Estimated by a model fitted to DFT

HoN(100) [Fm-3m] on a BaTe₃(001) [P-42₁m] substrate; ML-estimated r2SCAN+rVV10; work per unit area to separate the interface into two free surfaces: 0.5 J m-2
B-terminated NbB₂(0001)–Pt₃Sn(111) interface; ML-estimated r2SCAN+rVV10 (remark: this method has passed no lab check, and failed one on pairs that react); reversible work per unit area to separate the interface into two free surfaces: 2.98 J m-2
P4mm BaTiO3(100) on Pnma YCrO3(001); ML-estimated r2SCAN+rVV10; work per unit area to separate the interface into two free surfaces: 1.57 J m-2
W₂B(101) [I4/mcm] on a Ge(100) [Fd-3m] substrate; ML-estimated r2SCAN+rVV10 (remark: this method failed a lab check: work of separation); work per unit area to separate the interface into two free surfaces: 3.24 J m-2
AlTi₄N₃(0001) [P6₃/mmc] on a SrAs(10-10) [P-62m] substrate; ML-estimated r2SCAN+rVV10 (remark: this method failed a lab check: work of separation); work per unit area to separate the interface into two free surfaces: 2.47 J m-2
Na₃Sb(10-10) [P6₃/mmc] on a CdBr₂(0001) [P6₃mc] [4H polytype] substrate; ML-estimated r2SCAN+rVV10; work per unit area to separate the interface into two free surfaces: 0.26 J m-2
Al(111) [Fm-3m] on a Nb₂Se(100) [C2/m] substrate; ML-estimated r2SCAN+rVV10; work per unit area to separate the interface into two free surfaces: 1.86 J m-2
Cmcm NiB(111) on C2/m As2Te3(001); ML-estimated r2SCAN+rVV10 (remark: this method failed a lab check: work of separation); work per unit area to separate the interface into two free surfaces: 0.83 J m-2
NbGa₃(001) [I4/mmm] on a Pt₂Si(100) [I4/mmm] substrate; ML-estimated r2SCAN+rVV10; work per unit area to separate the interface into two free surfaces: 2.86 J m-2
Pt-terminated PtCoO₂(0001)–CuAu(101) interface; ML-estimated r2SCAN+rVV10 (remark: this method has passed no lab check, and failed one on pairs that react); reversible work per unit area to separate the interface into two free surfaces: 4.22 J m-2
Mo₂B(101) [I4/mcm] on a Sr(10-10) [P6₃/mmc] substrate; ML-estimated r2SCAN+rVV10; work per unit area to separate the interface into two free surfaces: 2.18 J m-2
CoSi(110) [P2₁3] on a Ho(10-11) [P6₃/mmc] substrate; ML-estimated r2SCAN+rVV10; work per unit area to separate the interface into two free surfaces: 3.41 J m-2
Pa-3 PdSb2(111) on P-3m1 Ta2C(0001); ML-estimated r2SCAN+rVV10; work per unit area to separate the interface into two free surfaces: 3.27 J m-2
YPt₂(100) [Fd-3m] on a Ru₂Si(001) [Pnma] substrate; ML-estimated r2SCAN+rVV10; work per unit area to separate the interface into two free surfaces: 3.4 J m-2
ZnSnSb₂(101) [I-42d] on a Rb₂S₅(001) [P2₁2₁2₁] substrate; ML-estimated r2SCAN+rVV10; work per unit area to separate the interface into two free surfaces: 0.5 J m-2
NbAs(001) [I4₁md] on an YPd₃(110) [Pm-3m] substrate; ML-estimated r2SCAN+rVV10; work per unit area to separate the interface into two free surfaces: 3.92 J m-2
YF₃(010)–Bi(0001) interface; ML-estimated r2SCAN+rVV10 (remark: this method failed a lab check: a work of adhesion's change between two substrates); reversible work per unit area to separate the interface into two free surfaces: 0.21 J m-2
Ca₂Pt₃O₈(0001) [R-3m] on a ZnO(10-10) [P6₃mc] substrate; ML-estimated r2SCAN+rVV10; work per unit area to separate the interface into two free surfaces: 1.42 J m-2
Pnma ZrPtGe(001) on I4/mmm Bi2O2Te(101); ML-estimated r2SCAN+rVV10 (remark: this method failed a lab check: work of separation); work per unit area to separate the interface into two free surfaces: 1.63 J m-2
Ru(10-10) [P6₃/mmc] on a Sb₂Se₃(100) [Pnma] substrate; ML-estimated r2SCAN+rVV10 (remark: this method failed a lab check: work of separation); work per unit area to separate the interface into two free surfaces: 2.43 J m-2
NbP(001) [I4₁md] on a BaMg₂Sb₂(0001) [P-3m1] substrate; ML-estimated r2SCAN+rVV10 (remark: this method failed a lab check: work of separation); work per unit area to separate the interface into two free surfaces: 2.04 J m-2
HoTl(111) [Pm-3m] on a TaB₂(0001) [P6/mmm] substrate; ML-estimated r2SCAN+rVV10; work per unit area to separate the interface into two free surfaces: 3.53 J m-2
Ta(100) [Im-3m] on a BiGaO₃(001) [Pcca] substrate; ML-estimated r2SCAN+rVV10 (remark: this method failed a lab check: work of separation); work per unit area to separate the interface into two free surfaces: 2.55 J m-2
R-3m NaTmS2(10-14) on Amm2 KNbO3(100); ML-estimated r2SCAN+rVV10; work per unit area to separate the interface into two free surfaces: 0.47 J m-2
Ba₃SiO₅(110) [I4/mcm] on a GaN(11-20) [P6₃mc] substrate; ML-estimated r2SCAN+rVV10; work per unit area to separate the interface into two free surfaces: 1.75 J m-2
P6/mmm CoSn(0001) on P63/mmc Ti2GaN(0001); ML-estimated r2SCAN+rVV10; work per unit area to separate the interface into two free surfaces: 5.15 J m-2
NiSi₂(111)–CuZn(110) interface; ML-estimated r2SCAN+rVV10 (remark: this method has passed no lab check, and failed one on pairs that react); reversible work per unit area to separate the interface into two free surfaces: 2.46 J m-2
R-3m RbTbS2(10-14) on P42/mnm SnO2(100); ML-estimated r2SCAN+rVV10; work per unit area to separate the interface into two free surfaces: 0.61 J m-2
Ti₅Te₄(110) [I4/m] on a ZrO₂(100) [P4₂/nmc] substrate; ML-estimated r2SCAN+rVV10 (remark: this method failed a lab check: work of separation); work per unit area to separate the interface into two free surfaces: 0.98 J m-2
Mg(0001) [P6₃/mmc] on a GaPO₄(0001) [P3₁21] substrate; ML-estimated r2SCAN+rVV10 (remark: this method failed a lab check: work of separation); work per unit area to separate the interface into two free surfaces: 2.22 J m-2
MoB(001) [I4₁/amd] on an Ir₃Ge₇(100) [Im-3m] substrate; ML-estimated r2SCAN+rVV10; work per unit area to separate the interface into two free surfaces: 2.57 J m-2
PbF₂(111) [Fm-3m] on a Si₂N₂O(110) [Cmc2₁] substrate; ML-estimated r2SCAN+rVV10; work per unit area to separate the interface into two free surfaces: 1.58 J m-2